These calculated values have been blurred a little, so none is exact.

With exchange and correlation described by approximate hybrid DFT (HSE06), the segregation energy (from the interior of Ge) for C in place of Ge or Si at the interface of Ge on Si(110) (1.59×10¹⁴ per cm²) is -0.24 eV.
With approximate DFT (r2SCAN), the segregation energy (from the interior of GaAs) for Cu as an interstitial at the interface of Al0.5Ga0.5As on GaAs(001) (1.56×10¹⁴ per cm²) is -0.2 eV.
With the approximate DFT (r2SCAN) functional, the segregation energy (from the interior of Si0.25Ge0.75) for Ge on (001)-oriented Si0.25Ge0.75 with Ga occupying Ge or Si lattice sites at the interface (0.79 x 10^14 cm^-2) (remark: the alloy is an ordered stand-in) works out to about -0.09 eV.
For a system consisting of the Si0.75Ge0.25/Si(001) interface containing Cu interstitials (0.84 x 10^14 cm^-2) (remark: the alloy is an ordered stand-in), the approximate DFT (r2SCAN) segregation energy (from the interior of Si) is about 0.04 eV.
For reference, the approximate DFT (r2SCAN) segregation energy (from the interior of Si0.5Ge0.5) for Be_Ge or Be_Si at the Si0.5Ge0.5/Si(110) interface (1.19 x 10^14 cm^-2) (remark: the alloy is an ordered stand-in) is about 0.10 eV.
We consider the copper interstitial at the interface between In0.25Ga0.75N and the GaN(0001) substrate (2.85 x 10^14 cm^-2), for which the approximate DFT (r2SCAN) segregation energy (from the interior of GaN) is about -0.47 eV.
Approximate hybrid DFT (HSE06) segregation energy (from the interior of GaAs) for antimony occupying the arsenic site at the boundary between the Al0.5Ga0.5As layer and the underlying GaAs(001) (1.56 x 10^14 cm^-2): 0.03 eV.
The predicted segregation energy (from the interior of InP) for the fluorine interstitial at the interface between In0.5Ga0.5As and the InP(001) substrate (0.72 x 10^14 cm^-2), using approximate DFT (r2SCAN), is about -0.22 eV.
Approximate DFT (r2SCAN) predicts the segregation energy (from the interior of Si0.75Ge0.25) for the Si0.75Ge0.25/Si(001) interface containing Br interstitials (0.84 x 10^14 cm^-2) (remark: the alloy is an ordered stand-in) to be 0.0 eV.
Turning to In_Ge or In_Si at the Si0.5Ge0.5/Si(110) interface (1.19 x 10^14 cm^-2) (remark: the alloy is an ordered stand-in), the approximate hybrid DFT (HSE06) segregation energy (from the interior of Si) amounts to -0.32 eV.
